Estimates, from a fitted model

# ML-estimated E_g [electronvolts]; ML-estimated Debye temperature [K]
tetragonal Cu$_2$Tl$_2$TiS$_4$ (space group P4$_2$/mcm, #132), 1.67 213
SnAg$_5$InRb$_2$S$_7$, 1.94 182
SnAl$_2$Na$_2$Se$_6$, 2.36 181
Zn$_{0.3}$Hg$_{0.7}$Se, 0.47 171
trigonal CoTe$_2$O$_3$ (space group P$\bar{3}$m1, #164), 2.38 265
Mo$_{0.99}$Re$_{0.01}$Se$_2$, 1.42 252
MgLaSbO, 1.42 303
orthorhombic N$_3$SeO$_4$Cl$_5$ (space group P2$_1$2$_1$2$_1$, #19), 3.26 167
MgNb3Se6, 0.49 268
Cd$_{0.95}$Mg$_{0.05}$Cr$_2$Se$_4$, 1.26 236
Bi$_2$NiO$_6$, 1.14 369
ZnHg7S8, 1.25 165
tetragonal YCd$_2$AgTe$_4$ (space group I$\bar{4}$2m, #121), 1.19 159
RbLa$_2$Ag$_3$Te$_5$, 1.37 162
PbCa$_2$O$_2$, 1.52 270
Hg3PSe4F, 2.17 140
Eu$_{0.9}$Ba$_{0.1}$O, 1.22 333
NaAl$_{0.13}$Au$_{0.87}$O$_2$, 2.05 282
DyLiS$_2$, 3.37 312
Na4Mg0.9Hg0.1Ge2Se6, 2.47 213
cubic Ba$_{0.18}$Ge$_{0.82}$Se (space group Fm$\bar{3}$m, #225), 1.30 218
LiP2H4PtO9, 3.45 367
Sn5I2N3Cl5, 2.15 163
K2ZnSb0.94Bi0.06S4H, 2.61 202